Within ML-r2SCAN with HSE06 band edges, a Nb dopant on a Hf site (NbHf) in tetragonal ordered Hf0.75Ti0.25O2 (I-42m, no. 121) (remark: further charges may be stable) is found to have a transition level above valence band (0/-1) of 4.23 eV.
A P vacancy (VP) in orthorhombic ordered K0.5Na2.5P (Immm, no. 71) was studied in ML-r2SCAN+rVV10 with HSE06 band edges (remark: further charges may be stable), where its transition level above valence band (0/-1) equals 1.40 eV.
Within ML-HSE06, Mg on P's site in AgMgPO4 (I-4) (remark: further charges may be stable) is found to have a transition level above valence band (0/-1) of 1.22 eV.
Within ML-HSE06, a F dopant on an O site (FO) in double perovskite La2MgPtO6 (remark: further charges may be stable) is found to have a transition level above valence band (0/-1) of 2.56 eV.
Within ML-r2SCAN with HSE06 band edges, a Mg dopant on a Sc site (MgSc) in trigonal copper scandium sulfide CuScS2 (P3m1, no. 156) (remark: further charges may be stable) is found to have a transition level above valence band (0/-1) of 0.02 eV.
A Te vacancy (VTe) in triclinic cesium rubidium tin telluride CsRbSnTe3 (P-1, no. 2) was studied in ML-HSE06 (remark: further charges may be stable), where its transition level above valence band (0/-1) equals 1.72 eV.
Al on Ge's site in SrCa3Ge2 (Pmc21) was studied in ML-HSE06 (remark: further charges may be stable), where its transition level above valence band (0/-1) equals 0.38 eV.
Within ML-r2SCAN with HSE06 band edges, a Th self-interstitial (Th_i) in orthorhombic potassium thorium oxide K2Th2O5 (Pnna, no. 52) (remark: further charges may be stable) is found to have a transition level above valence band (0/-1) of 4.66 eV.
A Bi self-interstitial (Bi_i) in orthorhombic barium bismuth fluoride Ba3Bi2F12 (Pnnm, no. 58) was studied in ML-r2SCAN with HSE06 band edges (remark: further charges may be stable), where its transition level above valence band (0/-1) equals 4.74 eV.
A B antisite on the Ge site (BGe) in lanthanum borogermanate stillwellite (P31, no. 144) was studied in ML-HSE06 (remark: further charges may be stable), where its transition level above valence band (0/-1) equals 1.28 eV.
Dy on Zn's site in ZnAs2O4 (P21/c) was studied in ML-r2SCAN+rVV10 with HSE06 band edges (remark: further charges may be stable; 4f levels left out), where its transition level above valence band (0/-1) equals 3.74 eV.
A N dopant on an O site (NO) in monoclinic SrMnO3 (strontium manganite) (C2/c, no. 15) was studied in ML-HSE06 (remark: further charges may be stable), where its transition level above valence band (0/-1) equals 2.09 eV.
Within ML-DD-RSH-CAM, a La antisite on the Th site (LaTh) in tetragonal lanthanum thorium niobium oxide LaTh2NbO8 (I-42m, no. 121) (remark: further charges may be stable) is found to have a transition level above valence band (0/-1) of 1.62 eV.
Mg on Al's site in Al2SbAs (I-42d) was studied in ML-HSE06 (remark: further charges may be stable), where its transition level above valence band (0/-1) equals 0.07 eV.
A C dopant on a P site (CP) in monoclinic Be2Ge2AsP3 (C2, no. 5) was studied in ML-HSE06 (remark: further charges may be stable), where its transition level above valence band (0/-1) equals 0.04 eV.
Within ML-HSE06, a Sb vacancy (VSb) in triclinic SbB2CO6 (P1, no. 1) (remark: further charges may be stable) is found to have a transition level above valence band (0/-1) of 1.14 eV.